In0.625Ga0.375As0.9375P0.0625/InAs0.25P0.75 on InP(110) by ML-HSE06 with spin–orbit coupling (remark: this method failed a lab check) → Ev(In₀.₆₂₅Ga₀.₃₇₅As₀.₉₃₇₅P₀.₀₆₂₅) - Ev(InAs₀.₂₅P₀.₇₅) 0.27 eV
interface of Si with Ga₀.₈₁₂₅Al₀.₁₈₇₅As (substrate: Ge(110)) by ML-HSE06 with spin–orbit coupling (remark: this method failed a lab check) → Ev(Si) - Ev(Al₀.₁₈₇₅Ga₀.₈₁₂₅As) 0.04 eV
interface of Ga₀.₂₅In₀.₇₅As with InP (substrate: GaAs(001)) by ML-HSE06 with spin–orbit coupling (remark: this method failed a lab check) → Ev(In₀.₇₅Ga₀.₂₅As) - Ev(InP) 0.56 eV
interface of In₀.₈₇₅Al₀.₁₂₅As₀.₁₂₅P₀.₈₇₅ with GaSb₀.₃₇₅As₀.₆₂₅ (substrate: InP(001)) by ML-HSE06 with spin–orbit coupling (remark: this method failed a lab check) → Ev(In₀.₈₇₅Al₀.₁₂₅As₀.₁₂₅P₀.₈₇₅) - Ev(GaAs₀.₆₂₅Sb₀.₃₇₅) -0.77 eV
GaAs0.75P0.25/Al0.5625Ga0.4375As0.625P0.375 on GaAs(001) by ML-HSE06 with spin–orbit coupling (remark: this method failed a lab check) → Ev(GaAs₀.₇₅P₀.₂₅) - Ev(Al₀.₅₆₂₅Ga₀.₄₃₇₅As₀.₆₂₅P₀.₃₇₅) 0.37 eV
interface of Ga₀.₈₁₂₅Al₀.₁₈₇₅As with Ga₀.₂₅Al₀.₇₅P (substrate: In₀.₀₆₂₅Al₀.₉₃₇₅P(001)) by ML-HSE06 with spin–orbit coupling (remark: this method failed a lab check) → Ev(Al₀.₁₈₇₅Ga₀.₈₁₂₅As) - Ev(Al₀.₇₅Ga₀.₂₅P) 1.00 eV
interface of CdSe with MgTe₀.₅₆₂₅S₀.₄₃₇₅ (substrate: InAs(110)) by ML-HSE06 with spin–orbit coupling (remark: this method failed a lab check) → Ev(CdSe) - Ev(MgS₀.₄₃₇₅Te₀.₅₆₂₅) 0.00 eV
interface of Sn₀.₀₃₁₂₅Si₀.₉₆₈₇₅ with Ge₀.₁₈₇₅Si₀.₈₁₂₅ (substrate: Si(001)) by ML-HSE06 with spin–orbit coupling (remark: this method failed a lab check) → Ev(Si₀.₉₆₈₇₅Sn₀.₀₃₁₂₅) - Ev(Si₀.₈₁₂₅Ge₀.₁₈₇₅) -0.06 eV
interface of ZnSe with In₀.₁₂₅Ga₀.₈₇₅As₀.₂₅P₀.₇₅ (substrate: GaAs(110)) by ML-HSE06 with spin–orbit coupling (remark: this method failed a lab check) → Ev(ZnSe) - Ev(In₀.₁₂₅Ga₀.₈₇₅As₀.₂₅P₀.₇₅) -0.68 eV
GaAs0.875P0.125/GaSb on InAs(001) by ML-HSE06 with spin–orbit coupling (remark: this method failed a lab check) → Ev(GaAs₀.₈₇₅P₀.₁₂₅) - Ev(GaSb) -0.29 eV
interface of Cd₀.₃₁₂₅Hg₀.₆₈₇₅S with Cd₀.₃₁₂₅Hg₀.₆₈₇₅Se (substrate: InP(001)) by ML-HSE06 with spin–orbit coupling (remark: this method failed a lab check) → Ev(Hg₀.₆₈₇₅Cd₀.₃₁₂₅S) - Ev(Hg₀.₆₈₇₅Cd₀.₃₁₂₅Se) -0.53 eV
interface of MgS₀.₇₅Se₀.₀₆₂₅Te₀.₁₈₇₅ with In₀.₁₂₅Al₀.₆₂₅Ga₀.₂₅As₀.₃₇₅Sb₀.₆₂₅ (substrate: InP(001)) by ML-HSE06 with spin–orbit coupling (remark: this method failed a lab check) → Ev(MgS₀.₇₅Se₀.₀₆₂₅Te₀.₁₈₇₅) - Ev(In₀.₁₂₅Al₀.₆₂₅Ga₀.₂₅As₀.₃₇₅Sb₀.₆₂₅) -1.84 eV
interface of In₀.₉₃₇₅Al₀.₀₆₂₅As₀.₅P₀.₅ with In₀.₀₆₂₅Al₀.₅₆₂₅Ga₀.₃₇₅As₀.₄₃₇₅Sb₀.₅₆₂₅ (substrate: InP(001)) by ML-HSE06 with spin–orbit coupling (remark: this method failed a lab check) → Ev(In₀.₉₃₇₅Al₀.₀₆₂₅As₀.₅P₀.₅) - Ev(In₀.₀₆₂₅Al₀.₅₆₂₅Ga₀.₃₇₅As₀.₄₃₇₅Sb₀.₅₆₂₅) -0.44 eV
interface of Cd₀.₆₈₇₅Zn₀.₃₁₂₅Se with Al₀.₄₃₇₅In₀.₅₆₂₅As (substrate: In₀.₆₂₅Al₀.₃₇₅As(001)) by ML-HSE06 with spin–orbit coupling (remark: this method failed a lab check) → Ev(Zn₀.₃₁₂₅Cd₀.₆₈₇₅Se) - Ev(In₀.₅₆₂₅Al₀.₄₃₇₅As) -0.61 eV
interface of GaSb₀.₃₁₂₅As₀.₆₈₇₅ with InSb₀.₄₃₇₅P₀.₅₆₂₅ (substrate: GaSb(001)) by ML-HSE06 with spin–orbit coupling (remark: this method failed a lab check) → Ev(GaAs₀.₆₈₇₅Sb₀.₃₁₂₅) - Ev(InP₀.₅₆₂₅Sb₀.₄₃₇₅) 0.24 eV
interface of CdSe with Mg₀.₈₁₂₅Zn₀.₁₈₇₅Se (substrate: Zn₀.₂₅Mg₀.₇₅S(110)) by ML-HSE06 with spin–orbit coupling (remark: this method failed a lab check) → Ev(CdSe) - Ev(Zn₀.₁₈₇₅Mg₀.₈₁₂₅Se) 0.85 eV
interface of GaSb₀.₃₁₂₅As₀.₆₈₇₅ with In₀.₆₂₅Al₀.₂₅Ga₀.₁₂₅As (substrate: In₀.₂₅Al₀.₇₅As(001)) by ML-HSE06 with spin–orbit coupling (remark: this method failed a lab check) → Ev(GaAs₀.₆₈₇₅Sb₀.₃₁₂₅) - Ev(In₀.₆₂₅Al₀.₂₅Ga₀.₁₂₅As) 0.35 eV
interface of GaSb with In₀.₅Al₀.₃₇₅Ga₀.₁₂₅As (substrate: GaP₀.₂₅Sb₀.₇₅(110)) by ML-HSE06 with spin–orbit coupling (remark: this method failed a lab check) → Ev(GaSb) - Ev(In₀.₅Al₀.₃₇₅Ga₀.₁₂₅As) 1.01 eV
MgS/In0.375Al0.0625Ga0.5625P on GaAs0.5P0.5(001) by ML-HSE06 with spin–orbit coupling (remark: this method failed a lab check) → Ev(MgS) - Ev(In₀.₃₇₅Al₀.₀₆₂₅Ga₀.₅₆₂₅P) -2.06 eV
interface of Ga₀.₂₅In₀.₇₅As with Al₀.₅₆₂₅In₀.₄₃₇₅As (substrate: InP(001)) by ML-HSE06 with spin–orbit coupling (remark: this method failed a lab check) → Ev(In₀.₇₅Ga₀.₂₅As) - Ev(In₀.₄₃₇₅Al₀.₅₆₂₅As) 0.35 eV
interface of In₀.₈₇₅Ga₀.₁₂₅As₀.₃₇₅P₀.₆₂₅ with AlSb₀.₅As₀.₅ (substrate: InP(001)) by ML-HSE06 with spin–orbit coupling (remark: this method failed a lab check) → Ev(In₀.₈₇₅Ga₀.₁₂₅As₀.₃₇₅P₀.₆₂₅) - Ev(AlAs₀.₅Sb₀.₅) -0.21 eV
InAs0.5P0.5/Al0.1875Ga0.8125As0.5625Sb0.4375 on InP(001) by ML-HSE06 with spin–orbit coupling (remark: this method failed a lab check) → Ev(InAs₀.₅P₀.₅) - Ev(Al₀.₁₈₇₅Ga₀.₈₁₂₅As₀.₅₆₂₅Sb₀.₄₃₇₅) -0.40 eV
interface of Cd₀.₅Zn₀.₅Se with Zn₀.₃₁₂₅Cd₀.₆₈₇₅Se₀.₈₇₅Te₀.₁₂₅ (substrate: Al₀.₅₆₂₅Ga₀.₄₃₇₅Sb(110)) by ML-HSE06 with spin–orbit coupling (remark: this method failed a lab check) → Ev(Zn₀.₅Cd₀.₅Se) - Ev(Zn₀.₃₁₂₅Cd₀.₆₈₇₅Se₀.₈₇₅Te₀.₁₂₅) -0.10 eV
interface of In₀.₁₈₇₅Ga₀.₈₁₂₅As₀.₇₅P₀.₂₅ with In₀.₁₂₅Al₀.₂₅Ga₀.₆₂₅As (substrate: GaAs(001)) by ML-HSE06 with spin–orbit coupling (remark: this method failed a lab check) → Ev(In₀.₁₈₇₅Ga₀.₈₁₂₅As₀.₇₅P₀.₂₅) - Ev(In₀.₁₂₅Al₀.₂₅Ga₀.₆₂₅As) 0.02 eV